Estimates from a network trained on simulations.

compound; space group; functional; result
Ir5CuZr4; P4/mmm; ML-r²SCAN; ρλ along the most favorable axis 9.7 ×10⁻¹⁶ Ω m²
BaZn₃O₄; #13; ML-r²SCAN; average sound speed v_avg 2.71 km/s
ordered Sr₀.₅Ca₀.₅PdO₃; #31; ML-r²SCAN; atomic volume 11.9 Å3/atom
La₅RhSe₄; #8; ML-r2SCAN+rVV10; width of the photon-energy range with hyperbolic dispersion 0.000 eV